Machine-learning estimates, not calculations

Compound & System & Method & Remark & Result \\
\hline
4H-CSi & complex of vanadium on the carbon site and a silicon monovacancy & ML-predicted HSE & shallow levels aren't counted & transition level below conduction band (-1/-2) 0.84 eV \\
baddeleyite-type HfO2 & silicon–beryllium defect pair (Si_O–Be_i) & ML-HSE & - & binding energy (positive if they attract) (Si_O(+2) + Be_i(+2) → Si_O–Be_i(+4)) -0.17 eV \\